| Formula | Space group | Functional | Remark | Highest phonon wavenumber at q = 0 (without LO–TO splitting) [cm-1] |
|---|---|---|---|---|
| LaSbSiO6 | P6_322, hexagonal | ML-DFT (r2SCAN) | without LO-TO splitting | 784 |